# A fitted model's guesses (not first-principles results)

- Sn$_2$Be$_3$Si (R$\bar{3}$m), (02$\bar{2}$1) surface: ML-r²SCAN work function 4.38 eV
- rhombohedral NaHoS$_2$(10$\bar{1}$4)/cubic InSb(100) interface: ML-r²SCAN+rVV10 (remark: this method failed a lab check) W$_{sep}$ 0.50 J m-2
- InAs0.0625P0.9375/Zn0.875Mg0.125S0.3125Te0.6875 on InAs(110): ML-HSE06 with spin–orbit coupling (remark: this method failed a lab check) barrier height for electrons going from InAs$_{0.0625}$P$_{0.9375}$ to Zn$_{0.875}$Mg$_{0.125}$S$_{0.3125}$Te$_{0.6875}$ 0.66 eV
- wolfram (W), isolated La solute atom: ML-r²SCAN dissolution energy from the elemental solute 4.82 eV